Within ML-r2SCAN+rVV10, the (01-1) In2B2AsN3 surface (#1) is found to have an ionization energy of 4.9 eV. the (111) SmScS3 surface (#63) (from the bulk band edges) was studied in ML-HSE06 hybrid DFT (remark: 4f levels left out), where its ionization energy equals 6.1 eV. Within ML-r2SCAN+U+rVV10, Fe2Se(CSe3)2 (#15) is found to have a formation energy of 0.0 eV/atom. Within ML-r2SCAN+rVV10 with HSE06 band edges, 1L h-BN contacted by TiC(100) (remark: this method failed a lab check) is found to have an electron barrier of 3.1 eV. SrLa2Ni4Ga2 (#12) was studied in ML-r2SCAN meta-GGA, where its plasma frequency equals 3.1 eV. a W3Cd gate electrode on amorphous HfSiO4, with 7 O/nm² at the interface was studied in ML-r2SCAN meta-GGA (remark: a learned potential made the glass), where its unrelaxed work of separation equals 1.5 J/m². Within an ML model of the study of adsorption in HSE06 (starting from r2SCAN+rVV10's structures), the (010) GdBaMg2 surface (#63) is found to have an adsorption energy of S by HSE06 of -3.1 eV. NaY3Te4 (#139) was studied in ML-GGA-PBEsol, where its formation energy equals -1.4 eV/atom. BaBAsO5 (P3221) was studied in ML-r2SCAN meta-GGA, where its estimated band gap equals 4.6 eV. Within ML-r2SCAN with HSE06 band edges, a NbCo2Ga contact to Ge(111) (remark: this method failed a lab check) is found to have an electron barrier of 0.5 eV. a RuAl contact to GaN(10-10) was studied in ML-r2SCAN with HSE06 band edges (remark: this method failed a lab check), where its electron barrier equals 1.2 eV. Within ML-HSE06 + SOC, In0.1875Ga0.8125As0.6875Sb0.3125/InAs0.0625P0.9375 on InAs0.625P0.375(001) (remark: this method failed a lab check) is found to have an electron barrier from the first layer into the second of 0.1 eV. Within ML-HSE06 hybrid DFT, Tb substituting for Te in SiAsTe3 (#148) (remark: further charges may be stable; 4f levels left out) is found to have a transition level above valence band (0/-1) of 0.3 eV. Within ML-r2SCAN+rVV10, the (0001) surface of Ba3As2Te2S4 (R-3m) is found to have an ionization energy of 5.5 eV. Within ML-r2SCAN+rVV10, the (0001) surface of ZrGeO3 (R-3) is found to have an ionization energy of 5.8 eV. the (110) Mo3RhRuN surface (#198) was studied in ML-r2SCAN meta-GGA, where its surface energy equals 2.8 J/m2. Within ML-r2SCAN+rVV10, Zn2GeS4 (#62) is found to have an estimated band gap of 2.5 eV. Within ML-r2SCAN meta-GGA, K3YHf3Zr3P2O20 (#164) is found to have a hole mass of 4 m_e. trigonal MgI2(0001) deposited on cubic PbS(100) was studied in ML-r2SCAN+rVV10 (remark: this method failed a lab check), where its work of separation equals 0.3 J/m². BaTi0.75Sn0.25O3/PbZrO3 (substrate: LaIn0.5Lu0.5O3(001)) was studied in an ML model of a dielectric-dependent hybrid + SOC (remark: this method failed a lab check), where its electron barrier from the first layer into the second equals 0.9 eV. Within ML-HSE06 hybrid DFT, Cu substituting for Be in Be2GeSiAs4 (#82) (remark: further charges may be stable) is found to have a transition level above valence band (+1/0) of 0.0 eV. a SiHf gate electrode on amorphous HfSiO4 was studied in ML-r2SCAN meta-GGA (remark: a learned potential made the glass; this method failed a lab check), where its effective work function equals 4.0 eV. tetragonal KrF2(112)/SnSe(100) [Pnma], fit 2 was studied in ML-r2SCAN+rVV10 with HSE06 band edges, where its valence offset (film less substrate) equals -3.0 eV. Within ML-HSE06 + SOC, AlP0.375As0.625/In0.25Al0.1875Ga0.5625As (substrate: In0.375Ga0.625As(001)) (remark: this method failed a lab check) is found to have a hole barrier from the first layer into the second of -0.5 eV.